Machine-learning estimates, not calculations

Formula & Method & Separation work [J m⁻²] \\
\hline
cadmium(0001) covered by iron(II,III) oxide (111) & surrogate r²SCAN+rVV10 & 1.43 \\